A fitted model's guesses:

Formula; Symmetry; Functional; Remark; Highest-frequency Γ mode without LO–TO splitting [1/cm]
Al2Fe3Ir10; Pbam; ML-r2SCAN; without LO-TO splitting; 309
AgInGeSe4; I-4; ML-r2SCAN; without LO-TO splitting; 267
CaBi4Se7; P-3m1; ML-r2SCAN+rVV10; without LO-TO splitting; 228
Ba2TaMoN5; Cmc21, no. 36; ML-r2SCAN; without LO-TO splitting; 940
Sc2CdSe2S2; Fmm2; ML-r2SCAN; without LO-TO splitting; 328
K2Al2O4(OH)4·6H2O; P-1, no. 2; ML-r2SCAN+rVV10; without LO-TO splitting; 3775
InO; I4/mmm, no. 139; ML-r2SCAN; without LO-TO splitting; 518
Ba4Lu4Ta6O25; P-1, no. 2; ML-r2SCAN; without LO-TO splitting; 862
Zr2V2Cu2Te4Se3; P-1, no. 2; ML-r2SCAN; without LO-TO splitting; 247
Ba3RuO5; P4/mmm, no. 123; ML-r2SCAN; without LO-TO splitting; 651
BiCu4Ag; P-6m2, no. 187; ML-r2SCAN; without LO-TO splitting; 232
Cs2RbPuTl2O6; P21/c, no. 14; ML-r2SCAN; without LO-TO splitting; 647
Ba3Sn2Ge8Bi16Pb3; P-1; ML-r2SCAN+rVV10; without LO-TO splitting; 207
Ho2HfS5; Pnma; ML-r2SCAN; without LO-TO splitting; 364
MgTiAu2; C2/m, no. 12; ML-r2SCAN; without LO-TO splitting; 248
DyZnAsO; R-3, no. 148; ML-r2SCAN; without LO-TO splitting; 491
CaLu2PdO6; R3, no. 146; ML-r2SCAN; without LO-TO splitting; 621
Li5ZnZrNbO5F6; Ama2, no. 40; ML-PBEsol+U; without LO-TO splitting; 773
La3Tl3SiO11; I-4; ML-r2SCAN; without LO-TO splitting; 801
TeSn2O4; Pbam, no. 55; ML-r2SCAN+rVV10; without LO-TO splitting; 630
KNaNbOF5; Pna21; ML-r2SCAN; without LO-TO splitting; 955
Rb3NaU3S8; R-3m; ML-r2SCAN; without LO-TO splitting; 304
ordered K0.5Na0.5AgSe; P-3m1, no. 164; ML-r2SCAN+rVV10; without LO-TO splitting; 184
Ba2Zn2Sn14Se23; P63mc, no. 186; ML-r2SCAN+rVV10; without LO-TO splitting; 231